Crystal; Method; Remark; Interface separation energy [J/m²]
P-43m Cu3NbSe4(110) on I-42m Cu2ZnGeSe4(001); ML-r²SCAN+rVV10; this method failed a lab check; 0.8
Ag(111)/Ba2TiO4(010); ML-r²SCAN+rVV10; this method failed a lab check; 0.5
ZnO(10-10)/ScPt(111), lattice match 4; ML-r²SCAN+rVV10; this method failed a lab check; 2.6
MoO3(100)/Ta(110); ML-r²SCAN+rVV10; this method failed a lab check; 4.0
MgF2(110)/WSe2(0001); ML-r²SCAN+rVV10; this method failed a lab check; 0.2
Pbcn V2C(010) on Pmmm KAuO2(010); ML-r²SCAN+rVV10; this method failed a lab check; 1.5
BaZrO3(100)/CaWO4(101), lattice match 2; ML-r²SCAN+rVV10; this method failed a lab check; 1.1
Mg4Nb2O9(0001)/LaMg3(100); ML-r²SCAN+rVV10; this method failed a lab check; 1.8
AuZn(110)/NdPt2(110); ML-r²SCAN+rVV10; this method failed a lab check; 2.9
TaTe2(20-1)/Cu3VS4(110); ML-r²SCAN+rVV10; this method failed a lab check; 0.5
Fe3O4(111)/trigonal Si3N4(10-10); ML-r²SCAN+rVV10; this method failed a lab check; 2.8
Ir4Si5(001)/In2O3(110); ML-r²SCAN+rVV10; this method failed a lab check; 2.8